{"compound": "Sr6Mn5O16", "space_group": "Cmce", "method": "ML-r2SCAN+U", "estimated band gap [eV]": 2.5}